Crystal  Method  Remark  Work of separation [J/m²]
P63/mmc Pm(0001) on P-6m2 WC(11-20)  ML-r2SCAN+rVV10  this method failed a lab check  3.66
Fm$\bar{3}$m Ar(100) covered by P6$_{3}$/mmc V$_{2}$GaC(0001)  ML-r2SCAN+rVV10  this method failed a lab check  0.13
Fm$\bar{3}$m Co$_{2}$MnSn(111) covered by Fm$\bar{3}$m ZrN(100), lattice match 2  ML-r2SCAN+rVV10  this method failed a lab check  3.53
Fm-3m Al(111) on I41/amd BaCu2O2(001)  ML-r2SCAN+rVV10  this method failed a lab check  1.54
I4/mmm Ba$_{2}$ZrO$_{4}$(001) covered by P$\bar{4}$2$_{1}$m AgYTe$_{2}$(100)  ML-r2SCAN+rVV10  this method failed a lab check  0.23
Fm$\bar{3}$m Na$_{2}$Te(110) covered by C2/c LuNbO$_{4}$(010), lattice match 2  ML-r2SCAN+rVV10  this method failed a lab check  0.52
P4$_{2}$/mnm MgF$_{2}$(110) covered by P$\bar{6}$m2 MoP(10$\bar{1}$0)  ML-r2SCAN+rVV10  this method failed a lab check  0.35
I4/m Ti4O5(101) on Ama2 Sr2GeSe4(100)  ML-r2SCAN+rVV10  this method failed a lab check  2.32
Pnma Pt3Ge2(001) on Fm-3m CaF2(110)  ML-r2SCAN+rVV10  this method failed a lab check  0.52
P$\bar{3}$1m Ta$_{2}$N(10$\bar{1}$0) covered by I4/m Nb$_{4}$N$_{5}$(100)  ML-r2SCAN+rVV10  this method failed a lab check  3.73
Fm$\bar{3}$m Cu(111) covered by Ia$\bar{3}$ La$_{2}$O$_{3}$(110)  ML-r2SCAN+rVV10  this method failed a lab check  1.07
Fm$\bar{3}$m HfO$_{2}$(111) covered by Pnma GdGaO$_{3}$(100)  ML-r2SCAN+rVV10  this method failed a lab check  1.92
Fm$\bar{3}$m NdS(100) covered by Fm$\bar{3}$m KCl(100)  ML-r2SCAN+rVV10  this method failed a lab check  0.45
Fm-3m Cs2ZrCl6(111) on I41/amd MoB(001)  ML-r2SCAN+rVV10  this method failed a lab check  0.37
R$\bar{3}$m GaGeTe(0001) covered by P6$_{3}$/mmc La(0001)  ML-r2SCAN+rVV10  this method failed a lab check  1.29
Fm$\bar{3}$m SrTe(100) covered by R$\bar{3}$m CuInO$_{2}$(01$\bar{1}$2)  ML-r2SCAN+rVV10  this method failed a lab check  0.73
I4/m Ti$_{4}$O$_{5}$(001) covered by Pnnm CuSe$_{2}$(010)  ML-r2SCAN+rVV10  this method failed a lab check  2.14
Pnma BaSi2O5(100) on P63/mmc Re(0001)  ML-r2SCAN+rVV10  this method failed a lab check  0.74
Fd$\bar{3}$m LaPt$_{2}$(111) covered by I4/mmm In(110)  ML-r2SCAN+rVV10  this method failed a lab check  2.38
P-62m TaN(10-10) on F-43m ZnSe(110)  ML-r2SCAN+rVV10  this method failed a lab check  1.78
Pm-3n V3Sn(110) on P-4m2 Si3Ge(112) [diamond structure (110)]  ML-r2SCAN+rVV10  this method failed a lab check  4.67
P63/m Si3N4(10-10) on Fm-3m GeTe(110)  ML-r2SCAN+rVV10  this method failed a lab check  1.43
P2/c GdTaO$_{4}$(001) covered by I$\bar{4}$2d CuAlSe$_{2}$(110)  ML-r2SCAN+rVV10  this method failed a lab check  0.92
P6/mmm YB$_{2}$(10$\bar{1}$1) covered by Cmcm TaB(010)  ML-r2SCAN+rVV10  this method failed a lab check  4.15